Surrogate-model predictions

ML-r2SCAN+rVV10 predicts that the P63/mcm Ta5N6 (0001)/P63/mmc Ta2AlC (0001) interface has a work of separation (WoS) of 2.95 J/m².
ML-r2SCAN+rVV10 predicts that the Pa-3 SrN2O6 (110)/F-43m ErNiSb (110) interface has a work of separation (WoS) of 1.06 J/m².
ML-r2SCAN+rVV10 predicts that the Cmcm Fe3Al2Si4 (001)/Cmcm titanium disilicide (010) interface has a work of separation (WoS) of 3.74 J/m².
ML-r2SCAN+rVV10 predicts that the Fm-3m platinum (110)/Ia-3 silver hexafluoroantimonate (110) interface (remark: this method failed a lab check: work of separation) has a work of separation (WoS) of 0.96 J/m².
ML-r2SCAN+rVV10 gives the P-6m2 tungsten carbide (10-10)/Im-3m tantalum (110) interface a work of separation (WoS) of 6.13 J/m².
ML-r2SCAN+rVV10 gives the Fm-3m terbium monotelluride (100)/P213 cobalt monosilicide (100) interface a work of separation (WoS) of 2 J/m².
ML-r2SCAN+rVV10 predicts that the P63/mmc AlTi4N3 (0001)/Fd-3m TiW (110) [bcc (110)] interface has a work of separation (WoS) of 4.79 J/m².
ML-r2SCAN+rVV10 gives the Fd-3m YPt2 (110)/Cmc21 ZrGeTe4 (010) interface (remark: this method failed a lab check: work of separation) a work of separation (WoS) of 1.28 J/m².
ML-r2SCAN+rVV10 gives the Fd-3m HfW2 (100)/C2/c Cu6Sn5 (001) interface a work of separation (WoS) of 3.78 J/m².
ML-r2SCAN+rVV10 gives the Pnma palladium monosilicide (011)/P63/mmc chromium aluminum carbide (0001) interface a work of separation (WoS) of 3.62 J/m².
ML-r2SCAN+rVV10 gives the R-3m NaErS2 (10-11)/Pnma molybdenum trioxide (100) interface a work of separation (WoS) of 0.56 J/m².
ML-r2SCAN+rVV10 predicts that the P21/c molybdenum dioxide (10-1)/Pnma palladium monosilicide (011) interface has a work of separation (WoS) of 1.54 J/m².
ML-r2SCAN+rVV10 gives Cc Cu2GeS3(010) on F-43m LiAlGe(110) a work of separation (WoS) of 1.09 J/m².
ML-r2SCAN+rVV10 gives the I4/mcm titanium diantimonide (110)/I4/mmm tin(IV) fluoride (001) interface (remark: this method failed a lab check: work of separation) a work of separation (WoS) of 1.34 J/m².
ML-r2SCAN+rVV10 predicts that the Fm-3m holmium monosulfide (100)/Pm-3m iron rhodium (110) interface has a work of separation (WoS) of 2.05 J/m².
ML-r2SCAN+rVV10 predicts that Fe(110) on W2B(101) (CuAl2 structure) (remark: this method has passed no lab check, and failed one on pairs that react) has an interfacial cleavage energy of 4.97 J/m².
ML-r2SCAN+rVV10 gives the P4/mmm TaRu (110)/I-4 zinc gallium selenide (100) interface (remark: this method failed a lab check: work of separation) a work of separation (WoS) of 1.99 J/m².
ML-r2SCAN+rVV10 predicts that Pm-3m TiIr3(111) on P63mc GaN(0001)B (remark: this method failed a lab check: work of separation) has a work of separation (WoS) of 2.9 J/m².
ML-r2SCAN+rVV10 predicts that the P63/mmc titanium (10-11)/Im-3m radium (110) interface has a work of separation (WoS) of 1.49 J/m².
ML-r2SCAN+rVV10 gives the R-3c aluminum fluoride (11-20)/R-3m RbTbSe2 (10-11) interface a work of separation (WoS) of 0.61 J/m².
ML-r2SCAN+rVV10 predicts that the I4/mmm molybdenum disilicide (001)/P4/mmm SrNb4O6 (001) interface has a work of separation (WoS) of 1.28 J/m².
ML-r2SCAN+rVV10 predicts that the Pm-3n V3Sb (110)/P21/m tantalum trisulfide (10-1) interface has a work of separation (WoS) of 3.68 J/m².
ML-r2SCAN+rVV10 predicts that the P4/mmm MnIr (112)/P-31c Ti3O (10-11) interface has a work of separation (WoS) of 4.5 J/m².
ML-r2SCAN+rVV10 gives I4/mcm Ba3SiO5(001) on Cmcm Gd3NbO7(010) a work of separation (WoS) of 1.69 J/m².